Learned estimates of DFT results for real and hypothetical materials.

ML-r²SCAN gives K2Ti19Co3Cu3Rh3 (R3) a solar absorptance of an opaque sample of 43.1 %.
ML-r²SCAN predicts that orthorhombic Ti-Co-Pd-Mo compound TiCoPdMo (Pmm2, No. 25) has an elastic constant C44 of 84.3 GPa.